Machine-learning estimates, not calculations

We ran surrogate r2SCAN+rVV10 on a hexagonal Ti5Si3 (10-10)/cubic C (110) junction (remark: this method failed a lab check: work of separation) and found that its W_sep is 5.88 J m⁻².

We ran surrogate r2SCAN+rVV10 on Pa-3 CuS2(100) on Fd-3m SrPd2(100) and found that its W_sep is 2.05 J m⁻².

When an orthorhombic BaAg2 (011)/orthorhombic Ni2Ge (001) junction is calculated with surrogate r2SCAN+rVV10, the W_sep is 2.15 J m⁻².

When a hexagonal Ru (10-11)/monoclinic TaON (100) junction is calculated with surrogate r2SCAN+rVV10 (remark: this method failed a lab check: work of separation), the W_sep is 2.03 J m⁻².

We ran surrogate r2SCAN+rVV10 on a tetragonal Nb3B2 (111)/monoclinic La2Si2O7 (001) junction (remark: this method failed a lab check: work of separation) and found that its W_sep is 1.66 J m⁻².

When Pnnm CuSe2(101) on Fm-3m TbAs(100) is calculated with surrogate r2SCAN+rVV10, the W_sep is 0.75 J m⁻².

When Fm-3m LaMg3(111) on Fm-3m LaTe(100) is calculated with surrogate r2SCAN+rVV10, the W_sep is 1.08 J m⁻².

We ran surrogate r2SCAN+rVV10 on a tetragonal SnO (001)/cubic CsBr (100) junction and found that its W_sep is 0.14 J m⁻².

When a Cu3Au-type PaIr3 (110)/rhombohedral LaCuO3 (01-12) junction is calculated with surrogate r2SCAN+rVV10, the W_sep is 4.88 J m⁻².

We ran surrogate r2SCAN+rVV10 on C54-type TiSi2 (010) with a Be (0001) overlayer (remark: this method has passed no lab check, and failed one on pairs that react) and found that its W_sep is 2.55 J m⁻².

When R-3 MgPSe3(0001) on R-3m YOF(0001) is calculated with surrogate r2SCAN+rVV10, the W_sep is 0.37 J m⁻².

We ran surrogate r2SCAN+rVV10 on a cubic ScSe (100)/cubic CsPbF3 (100) junction (remark: this method failed a lab check: work of separation) and found that its W_sep is 0.55 J m⁻².